Surrogate-model predictions for possibly hypothetical materials (not calculations).

Formula; Functional; Remark; Barrier height ΦBn [eV]
Zr₂Ga on a diamond (100) substrate; ML-r²SCAN with HSE06 band edges; this method failed a lab check; 3.94
V3Sn on 4H-SiC(000-1); ML-r²SCAN with HSE06 band edges; this method failed a lab check; 1.39
La₃In on an InAlP₂ (001) substrate; ML-r²SCAN with HSE06 band edges; this method failed a lab check; 0.66
RuB₂ on a Ge (111) substrate; ML-r²SCAN with HSE06 band edges; this method failed a lab check; 0.65